Estimated by a model fitted to DFT

When the cubic LaCd(100)/NaCl-type TbN(100) interface is calculated with surrogate r²SCAN+rVV10 (remark: this method failed a lab check: work of separation), the work of separation is 1.8 J/m2.
We ran surrogate r²SCAN+rVV10 on P4132 Ta3Al2C(100) on Fm-3m KBr(100) (remark: this method failed a lab check: work of separation) and found that its work of separation is 0.6 J/m2.
We ran surrogate r²SCAN+rVV10 on the fcc Cu(110)/cubic HfRu(100) interface and found that its work of separation is 3.9 J/m2.
We ran surrogate r²SCAN+rVV10 on P213 PdGa(110) on I-4 Ni3P(110) and found that its work of separation is 2.5 J/m2.